| compound | method | remark | work of separation [J/m²] |
|---|---|---|---|
| C2/m CuAl(001)/P6<sub>3</sub>/m Sr<sub>3</sub>GaN<sub>3</sub>(0001) stack | ML-r²SCAN+rVV10 | this method failed a lab check | 1.94 |